Calculated results with some random noise added

crystal & space group & system & functional & remark & complex binding energy (energy cost of separating the pair) for La_{Hf}^• + Mg_{Hf}^• -> (La_{Hf}-Mg_{Hf})^•• [eV] \\
\hline
HfO2 & Pca21 & La on Hf's site next to Mg on Hf's site & approximate HSE06 hybrid DFT & the host may rearrange around La_Hf–Mg_Hf(+2); the host may rearrange around La_Hf(+1); the host may rearrange around Mg_Hf(+1) & 1.28 \\